Surrogate-model predictions

[ML-r²SCAN with HSE06's shift] non-crystalline Sr20.2Si13.6Al7.4O58.7 (remark: a learned potential made the glass; this method failed a lab check): estimated Tauc gap energy ET = 5.62 eV
[ML-r²SCAN+rVV10 with HSE06 band edges] zinc-blende ZnTe(110) on rhombohedral KLuS2(0001), lattice match 2: barrier height for holes going from ZnTe to KLuS2 = -1.72 eV
[ML-hybrid DFT (HSE06)] LaAlGe2O7 in P21/c, neutral O vacancy, O-rich: E_form = 3.32 eV
[ML-DFT (r2SCAN)] MnCu3Zn4 in P4/mmm: estimated E_gap = 0.00 eV
[ML-r²SCANh] GdTaO4 in Cmc21 (remark: without LO-TO splitting): maximum zone-center phonon frequency (no LO-TO splitting) = 872 cm⁻¹
[ML-DFT (r2SCAN)] Y2FeAs6O15 in I41: bulk modulus B = 55 GPa
[ML-r²SCAN with HSE06 band edges] Ba3Al2F12 in Pnnm, Ti(Al) defect, optimal growth conditions for forming the defect (remark: further charges may be stable): formation energy with the Fermi level at midgap = 0.24 eV
[ML-DFT (r2SCAN)] Zr in P63/mmc, dilute Ge solute: E_sol relative to the pure solute element = -1.07 eV
[ML-DFT (r2SCAN)] non-crystalline Zr14.9Ti9La8Hf2.8O65.3 (remark: a learned potential made the glass): dielectric constant κ (static) = 24.4
[ML-DFT (r2SCAN)] Li2BaGeS4 in I-42m, neutral V(Li) defect, μ_Li at the Li-rich limit: E_form = 3.62 eV
[ML-HSE06 on a learned potential's paths] InAlN2 in P3m1, migration of the Al vacancy, ion charge: 3, path: the easiest: migration energy = 2.56 eV
[ML-DFT (r2SCAN)] non-crystalline Bi34.7Ba6.6O58.7 (remark: a learned potential made the glass): dielectric constant κ (static) = 20.7
[ML-DFT (r2SCAN)] Ag5Nb12O32 in P2/m: estimated E_gap = 0.00 eV
[ML-DFT (r2SCAN)] Cu2Te2Se in P-1: bulk modulus B = 35.7 GPa
[ML-r²SCAN+rVV10] CeTe2I2 in P-1, (001)-oriented surface: ionization energy = 5.68 eV
[ML-DFT (r2SCAN)] Au2CdP8 in P21/c: static dielectric constant κ = 17.7
[ML-DFT (r2SCAN)] V15Re4Ir8 in P63mc: room-temperature resistivity = 87 uOhm cm
[ML-r²SCAN+rVV10 with HSE06 band edges] hexagonal MoSe2(0001) on monoclinic Cu2SiS3(010): barrier height for holes going from MoSe2 to Cu2SiS3 = 0.67 eV
[ML-DFT (r2SCAN)] Zn2ZrF8 in C2/m, at 300 K: isotopically pure κph = 2.42 W/m·K
[ML-DFT (r2SCAN)] LaScW2C3 in Cm: E_form = -0.38 eV/atom
[an ML model of a dielectric-dependent hybrid+SOC] SrTiO3/CaTiO3, strained to SrZr0.75Ge0.25O3 (001) (remark: this method failed a lab check): barrier height for electrons going from SrTiO3 to CaTiO3 = 0.12 eV
[ML-DFT (r2SCAN)] WGe2 on Si(111): specific interfacial energy = 1.06 J m-2
[ML-r²SCAN+rVV10 with HSE06 band edges] orthorhombic Sr3Sn2O7(100) on monoclinic Li3TaO4(001): barrier height for holes going from Sr3Sn2O7 to Li3TaO4 = 0.37 eV
[ML-DFT (r2SCAN)] Zn3Cu electrode on a-ZrO2 (remark: a learned potential made the glass; this method failed a lab check): metal gate effective work function = 3.92 eV